Rough figures, taken from calculations and perturbed at random

HfO2 in Pca21, Sc_Hf-Sc_Hf pair / approximate HSE06 (remark: the host may rearrange around Sc_Hf–Sc_Hf(+1); the host may rearrange around Sc_Hf(+1)) / binding energy for E_F pinned at the host's own trapped hole's level 0.95 eV